Surrogate-model predictions

compound & theory & work of separation W$_{sep}$ [J m⁻²] \\
\hline
hexagonal TaSi$_2$(10$\bar{1}$1)/orthorhombic ZrSi(010) & ML-r²SCAN+rVV10 & 2.88 \\
orthorhombic YAlO$_3$(100)/cubic CdF$_2$(110) & ML-r²SCAN+rVV10 & 1.71 \\